Crystal	Space group	Method	Imaginary dielectric function ε2(633 nm)
FePd2Zn3	P4/mmm, #123	ML-r2SCAN meta-GGA	15.4
AgAu2Ca2LaNi3	Amm2, #38	ML-r2SCAN meta-GGA	17.8